amorphous Na52Sb5Te18As25 by ML-r2SCAN with HSE06's shift (remark: a learned potential made the glass; this method failed a lab check) => predicted Tauc gap 1.47 eV
amorphous La60Fe40 oxynitride with 16% N by ML-r2SCAN with HSE06's shift (remark: a learned potential made the glass; this method failed a lab check) => predicted Tauc gap 3.52 eV
melt-quenched amorphous Ga35Sb29Se2Te34 by ML-r2SCAN with HSE06's shift (remark: a learned potential made the glass; this method failed a lab check) => predicted Tauc gap 0.61 eV
melt-quenched amorphous Al0.82Mg0.09P0.09O1.545 by ML-r2SCAN with HSE06's shift (remark: a learned potential made the glass; this method failed a lab check) => predicted Tauc gap 5.68 eV
amorphous Y76Ba24 oxide by ML-r2SCAN with HSE06's shift (remark: a learned potential made the glass; this method failed a lab check) => predicted Tauc gap 4.79 eV
melt-quenched amorphous Ge22Se18Te60 by ML-r2SCAN with HSE06's shift (remark: a learned potential made the glass; this method failed a lab check) => predicted Tauc gap 0.75 eV
amorphous Ge3Se55S42 by ML-r2SCAN with HSE06's shift (remark: a learned potential made the glass; this method failed a lab check) => predicted Tauc gap 1.79 eV
amorphous Ta65Si35 oxynitride with 44% N by ML-r2SCAN with HSE06's shift (remark: a learned potential made the glass; this method failed a lab check) => predicted Tauc gap 3.40 eV